Task: estimate the ML-r²SCAN result for the (201) surface plane of Mn4As2HBr (P-4m2, no. 115).
Answer: surface energy 0.47 J/m²